Estimates from a network trained on simulations for known or invented materials.

Task: estimate the ML-r2SCAN meta-GGA result for YGd3O6 [Cmc21].
Answer: predicted spin-orbit-corrected direct band-gap energy 4.11 eV